Values estimated by a neural network for known or invented materials (not first-principles results)

When cubic AgSbF<sub>6</sub>(110) covered by rhombohedral InSe(0001) is calculated with ML-r²SCAN+rVV10 (remark: this method failed a lab check), the ideal work of separation is 0.24 J/m2.
When tetragonal InGaSb<sub>2</sub>(112) [zincblende (110)] covered by α-Ta(110) is calculated with ML-r²SCAN+rVV10 (remark: this method failed a lab check), the ideal work of separation is 2.50 J/m2.
When rhombohedral MoS<sub>2</sub>(0001) covered by ferroelectric orthorhombic ZrO<sub>2</sub>(110) is calculated with ML-r²SCAN+rVV10 (remark: this method failed a lab check), the ideal work of separation is 0.48 J/m2.
When P3121 GeO2(10-10) on Pm-3m LaAlO3(110) is calculated with ML-r²SCAN+rVV10 (remark: this method failed a lab check), the ideal work of separation is 2.59 J/m2.
When orthorhombic Si<sub>2</sub>N<sub>2</sub>O(100) covered by hexagonal Nb<sub>2</sub>AlC(0001) is calculated with ML-r²SCAN+rVV10 (remark: this method failed a lab check), the ideal work of separation is 3.93 J/m2.
We ran ML-r²SCAN+rVV10 on Pm-3m MgAu(100) on R-3m Ge4As2Te7(0001) (remark: this method failed a lab check) and found that its ideal work of separation is 0.93 J/m2.
We ran ML-r²SCAN+rVV10 on Pm-3m CoGa(110) on R-3c Ti2O3(01-12) (remark: this method failed a lab check) and found that its ideal work of separation is 1.67 J/m2.
When CrB-type TaB(111) covered by chalcopyrite MgGeP<sub>2</sub>(100) is calculated with ML-r²SCAN+rVV10 (remark: this method failed a lab check), the ideal work of separation is 2.75 J/m2.
When orthorhombic ZrGeTe<sub>4</sub>(010) covered by orthorhombic KNbO<sub>3</sub>(010) is calculated with ML-r²SCAN+rVV10 (remark: this method failed a lab check), the ideal work of separation is 0.26 J/m2.
When trirutile Bi<sub>2</sub>MgO<sub>6</sub>(110) covered by rhombohedral TlBiS<sub>2</sub>(0001) is calculated with ML-r²SCAN+rVV10 (remark: this method failed a lab check), the ideal work of separation is 1.07 J/m2.
When monoclinic Ba<sub>3</sub>As<sub>14</sub>(001) covered by orthorhombic Sr<sub>2</sub>Ge(100) is calculated with ML-r²SCAN+rVV10 (remark: this method failed a lab check), the ideal work of separation is 1.15 J/m2.
We ran ML-r²SCAN+rVV10 on R-3m Sr3P2O8(0001) on Cmc21 Bi2SiO5(110) (remark: this method failed a lab check) and found that its ideal work of separation is 1.16 J/m2.
When trigonal Si<sub>3</sub>N<sub>4</sub>(10-10) covered by scheelite CaWO<sub>4</sub>(001) is calculated with ML-r²SCAN+rVV10 (remark: this method failed a lab check), the ideal work of separation is 1.85 J/m2.
We ran ML-r²SCAN+rVV10 on Cmcm YGe3(001) on P-3m1 Sb2Te(0001) (remark: this method failed a lab check) and found that its ideal work of separation is 0.72 J/m2.
We ran ML-r²SCAN+rVV10 on cubic AlAs(110) covered by A15 Cr<sub>3</sub>Si(100), fit 3 (remark: this method failed a lab check) and found that its ideal work of separation is 2.36 J/m2.
When cubic LaAlO<sub>3</sub>(110) covered by tetragonal NbAs(001) is calculated with ML-r²SCAN+rVV10 (remark: this method failed a lab check), the ideal work of separation is 2.24 J/m2.